Machine-learning estimates (not first-principles results).

ML-r²SCAN with HSE06 band edges gives an aluminum dopant on a zinc site in triclinic Cu₂ZnSnSeS₃ [P1, #1] (in the growth that favours it most) (remark: further charges may be stable) a midgap formation energy of 0.47 eV.

ML-r²SCAN0 predicts that triclinic BaHSi₂B₂O₈F [P1̄, #2] has a high-frequency dielectric constant of 2.43.

ML-r²SCAN+rVV10 predicts that B₀.₅Si₀.₃₈P₀.₁₂O₁.₈₁ glass (remark: a learned potential made the glass) has an E_form of -2.66 eV per atom.

an ML model of a dielectric-dependent hybrid + SOC gives the Ag₀.₅K₀.₅NbO₃/Sr₀.₅Pb₀.₅Hf₀.₇₅Sn₀.₂₅O₃ heterojunction, coherently strained to (001)-oriented CaTiO₃ (remark: this method failed a lab check) a band offset VBM(first layer) − VBM(second layer) of -0.40 eV.

ML-r2SCAN meta-GGA predicts that Sr6Nb2O11 [C2/c] has a high-frequency dielectric constant of 3.78.

ML-r2SCAN meta-GGA gives orthorhombic Zn₃Mo₃Ni₄ [Amm2, #38] a bulk modulus B of 204 GPa.

ML-r²SCAN+rVV10 predicts that Al(111) on VSi-ended V3Si(001) (A15 structure) (remark: this method failed a lab check) has an interfacial cleavage energy of 3.32 J/m².

ML-r²SCAN+rVV10 predicts that Te₀.₇Se₀.₂Ge₀.₁ glass (remark: a learned potential made the glass) has an E_form of 0.06 eV per atom.

ML-r²SCAN+rVV10 predicts that Al (001) deposited on FeB-structured TiSi (210) (remark: this method failed a lab check) has an interfacial cleavage energy of 2.26 J/m².

ML-r²SCAN and HSE06 predicts that monoclinic NbVO₄ [P2₁/c, #14] has a low-frequency dielectric constant of 63.9.

ML-r2SCAN meta-GGA gives orthorhombic La₃Pd₃Zn₈ [Immm, #71] an ωp of 3.50 eV.

ML-r²SCAN with HSE06 band edges gives an YRh contact on CdS (0001) (remark: this method failed a lab check) an n-type barrier height of -0.33 eV.